Calculated results with some random noise added

Task: estimate the approximate HSE06 result for mobile interstitial Co carrying total charge +1 in SnO (tetragonal, unpaired electrons: 2).
Answer: rate-limiting migration barrier (within the (0 0 1) plane) 0.42 eV

Q: What does approximate HSE06 give for H_int in charge state +1 in WS2 in P63/mmc (bulk 2H)?
A: The migration barrier (within the (0 0 1) plane) is 0.09 eV.

Q: What does approximate r2SCAN give for vacancy-mediated niobium diffusion in Cu in Fm-3m (fcc, on Cu's site, paired with a vacancy of Cu)?
A: The migration enthalpy (in all three dimensions) is 0.76 eV.

Task: estimate the approximate r2SCAN result for N_O + V_O complex with charge +1 in BeO in P63mc (wurtzite).
Answer: migration energy (within the (0 0 1) plane) 2.55 eV